Estimates from a network trained on simulations.

ML-r2SCAN meta-GGA run on Au4PtAg3 in Pmm2 finished: predicted VBM–CBM gap = 0.00 eV